Estimates for ideal, clean interfaces

Pd20Te7(11-20) (R-3) on top of FePt(100) (P4/mmm) / ML-predicted r²SCAN+rVV10 / work of separation (WoS) 3.22 J m⁻²
Ta2AlC(0001) (P6_3/mmc) on top of YCu5(11-21) (P6/mmm) / ML-predicted r²SCAN+rVV10 / work of separation (WoS) 4.14 J m⁻²
LiGa(110) (Fd-3m) on top of Li(110) (Im-3m) / ML-predicted r²SCAN+rVV10 / work of separation (WoS) 1.41 J m⁻²
Nd(0001) (P6_3/mmc) on top of Mo5Si3(110) (I4/mcm) / ML-predicted r²SCAN+rVV10 / work of separation (WoS) 3.2 J m⁻²
Pm-3n Nb3Pt(110) on Pm-3m Sr3BiN(110) / ML-predicted r²SCAN+rVV10 (remark: this method failed a lab check: work of separation) / work of separation (WoS) 2.8 J m⁻²
CdZnTe2(001) (P-4m2) [zincblende (100)] on top of BaO(100) (Fm-3m) / ML-predicted r²SCAN+rVV10 / work of separation (WoS) 0.68 J m⁻²
Gd2BiO2(001) (I4/mmm) on top of LaCuO2(01-12) (R-3m) / ML-predicted r²SCAN+rVV10 (remark: this method failed a lab check: work of separation) / work of separation (WoS) 1.6 J m⁻²
P6/mmm LaZn5(11-21) on Fm-3m YN(100) / ML-predicted r²SCAN+rVV10 (remark: this method failed a lab check: work of separation) / work of separation (WoS) 1.48 J m⁻²
Ca2Si(001) (Pnma) on top of GeSe(100) (Pnma) / ML-predicted r²SCAN+rVV10 / work of separation (WoS) 1.2 J m⁻²
Immm V3B4(001) on Pnnm OsAs2(010) / ML-predicted r²SCAN+rVV10 (remark: this method failed a lab check: work of separation) / work of separation (WoS) 3.21 J m⁻²
Ni3Si(110) (Pm-3m) on top of Nb5Te4(100) (I4/m) / ML-predicted r²SCAN+rVV10 / work of separation (WoS) 2.19 J m⁻²
Hf5Te4(110) (I4/m) on top of TiW(110) (Fd-3m) [bcc (110)] / ML-predicted r²SCAN+rVV10 / work of separation (WoS) 2.24 J m⁻²